{"compound": "Sr2Ca5La2O10", "space_group": "C2/m", "method": "ML-HSE06 hybrid DFT", "predicted band-gap energy [eV]": 4.73}
{"compound": "(111)-oriented HfIr3Al2 surface", "space_group": "P4/mmm", "method": "ML-r2SCAN meta-GGA", "vacuum work function [eV]": 4.69}
{"compound": "amorphous Hf0.7Cd0.3O1.7 on monolayer WSe2", "method": "ML-r²SCAN with hybrid band edges", "remark": "a learned potential made the glass; this method failed a lab check", "conduction-band offset ΔEc (insulator relative to the semiconductor) [eV]": 1.05}
{"compound": "K2LiRhCl6", "space_group": "P-3m1", "method": "ML-r²SCAN+rVV10", "mh [m₀]": 3.9}
{"compound": "PtS(110) (P4_2/mmc)/Li3TaO4(010) (C2/c)", "method": "ML-r²SCAN+rVV10 with HSE06 band edges", "barrier height for holes going from the film to the substrate [eV]": 2.90}
{"compound": "(112)-oriented ordered AuIn0.5Al1.5 surface", "space_group": "P-4m2", "method": "ML-RPBE", "N adsorption energy (RPBE) [eV]": 0.12}
{"compound": "interface of InxAl1−xAs (x = 0.375) with InxGa1−xSb (x = 0.375), strained to InP (001)", "method": "ML-HSE06 + SOC", "remark": "this method failed a lab check", "barrier height for electrons going from the first layer to the second layer [eV]": -0.02}
{"compound": "K3Ba6H5Br10", "space_group": "F-43m", "method": "ML-r2SCAN meta-GGA", "enthalpy of formation [eV/atom]": -1.82}
{"compound": "Ca3CdZnAs2Se2", "space_group": "R3m", "method": "ML-HSE06 hybrid DFT", "high-frequency relative permittivity": 7.53}
{"compound": "(131)-oriented SrCu5Si3 surface", "space_group": "Cmcm", "method": "ML-r2SCAN meta-GGA", "vacuum work function [eV]": 3.99}
{"compound": "C8H8O3S", "space_group": "P2_1/c", "method": "ML-r2SCAN meta-GGA", "bulk modulus K [GPa]": 11.4}
{"compound": "amorphous Lu49Ta41Ni10 oxide", "method": "ML-r²SCAN+rVV10", "remark": "a learned potential made the glass", "Young's modulus (Y) [GPa]": 110}